Machine-learning estimates for materials that may not exist (not first-principles results)

We ran ML-r²SCAN on a neutral O monovacancy in GdO (gadolinium monoxide) [R-3m] (O-rich) and found that its formation energy is 6.76 eV.

We ran ML-r²SCAN on a neutral Ag monovacancy in Ag2SiSe3 [P21/c] (Ag-rich) and found that its formation energy is 0.49 eV.

When a neutral O monovacancy in Y2O3 (yttrium oxide) [P6122] (O-rich) is calculated with ML-r²SCAN, the formation energy is 6.67 eV.

We ran ML-r²SCAN+rVV10 on a neutral Ir vacancy in Th8Sn3IrS4 [R-3m] (Ir-rich) and found that its formation energy is 2.99 eV.